# ML estimates for materials that may not exist (not simulated directly)

When (Ga0.59Y0.26Al0.15)2O3 glass is calculated with ML-DFT-r2SCAN (remark: a learned potential made the glass), the formation energy is -2.76 eV/atom.
When gallium-antimony-sulfur glass (11 at.% Ga, 20 at.% Sb and 69 at.% S) is calculated with ML-r2SCAN+D3 (remark: a learned potential made the glass), the formation energy is -0.23 eV/atom.